Estimates, from a fitted model

For each compound: ML-estimated bandgap [electron-volts]; ML-estimated volume per atom [Å³]; ML-estimated enthalpy of formation [eV/atom]; ML-estimated Debye temperature [K]; ML-estimated highest optical mode frequency [cm^-1]
K₂MnO₆Te₂, 3.22 17.0 -1.66 268 735
CsPb₀.₉Ge₀.₁Br₃, 2.22 39 -1.40 121 158
Y2.7Tb0.3Si5N9O, 4.04 11.9 -1.75 654 1086
rhombohedral Na₈O₆Sn (No. 148), 3.56 13.5 -1.71 463 503
rhombohedral Na₂Sr₀.₉₈Ba₀.₀₂GeSe₄ (No. 161), 2.70 26 -1.26 206 291
Al₀.₉₁Ga₀.₀₉As₀.₅₆Sb₀.₄₄, 1.58 25 -0.42 334 379
K₂Mo₂Se₂O₁₀.₉₈Ni₀.₀₂, 3.01 15.5 -1.69 278 984
Bi₂FGdO₄, 2.67 15.4 -2.35 293 579
Dy₁.₈₈Eu₀.₁₂O₂Se, 3.15 17.3 -3.50 335 470
AlCoK₂O₄Rb, 2.75 17.0 -2.11 314 800
La2Ga0.33SbS4.97Se0.03, 1.85 24 -1.66 259 372
Ti0.5Zr0.5N4O12, 3.74 13.3 -0.84 293 1702
ErO₂ScSe, 2.96 16.1 -3.40 356 525
Tl₂Sn₀.₈₇In₀.₁₃I₅.₉₃, 1.64 40 -0.56 102 165
Cs2TiAg2S3.4O0.6, 2.44 27 -1.23 188 516
CuO₂Yb, 3.31 14.7 -2.50 309 673
RbLa0.9Dy0.1S2, 3.71 30 -2.13 245 251
NaCaN (Fm-3m), 1.82 16.7 -0.53 479 410
Bi₁.₄Sm₀.₆O₃, 2.69 16.3 -2.00 268 624
Sn₂Bi₂Te₄.₉₅S₀.₀₅, 0.29 33 -0.29 156 156
orthorhombic Ba₂Rh₀.₉₈Fe₀.₀₂SbS₅ (No. 62), 1.12 25 -1.32 234 380
hexagonal CeZn₂.₁Mg₀.₉P₃ (No. 194), 0.61 21 -0.84 336 364
Se₄TbV, 0.81 24 -1.22 209 321
Li₂MgTe₄Ti, 1.21 29 -0.93 165 350